Rough figures, taken from calculations and perturbed at random.

The approximate dielectric-dependent hybrid with spin–orbit coupling result for the CBO (second layer relative to the first layer) of the β-In0.5Ga1.5O3/β-Al0.5In0.25Ga1.25O3 heterojunction, (010) orientation, at the in-plane lattice constant of β-In0.5Ga1.5O3 is about 0.75 eV.
What does approximate DFT-HSE06 give for the (0/-2) defect level below the bottom of the conduction band of a zirconium-on-lanthanum substitution complexed with the lanthanum vacancy in A-La2O3 (remark: the host may rearrange around Zr_La–v_La(0))? about 3.85 eV.
Method: approximate DFT-r2SCAN; property: lowest energy found at a separation of 4.35 Å relative to the nearest-neighbor pair (charge state -2); structure: a magnesium-on-aluminum substitution complexed with a nitrogen-on-oxygen substitution in rhombohedral perovskite LaAlO3; value: about -0.4 eV.
Property: binding energy Eb for Li_Zn[0] + Li_Zn[0] ⇌ (Li_Zn–Li_Zn)[0] (positive means attraction); system: Li on Zn's site next to Li on Zn's site in wurtzite ZnO (P63mc) (remark: a level of Li_Zn(0) may be missing; Li_Zn probably holds its hole too weakly here); approximate PBE0 value: 0.26 eV.
If you need the segregation energy E_seg from the Si0.5Ge0.5 interior for O_i at the Si0.5Ge0.5/Ge(001) heterointerface (sheet concentration of 1.55×10¹⁴ atoms/cm²) (remark: the alloy is an ordered stand-in), approximate DFT-r2SCAN gives 0.01 eV.
This section concerns the Si/amorphous Ti0.50Si0.50 interface (sample 7) with Sb in place of Si at site 2 of layer 2 (neighboring atoms: 1 Ti and 4 Si), whose ΦBn shift in approximate r2SCAN (VASP, relaxed) is 0.00 eV.
Question: For Cd_Al or Cd_Ga at the Al0.25Ga0.75N/GaN(0001) interface (sheet concentration of 2.85×10¹⁴ atoms/cm²), what is the ΔE for solute transfer (bulk GaN → bulk Al0.25Ga0.75N) in approximate DFT-HSE06? Answer: about 0.07 eV.
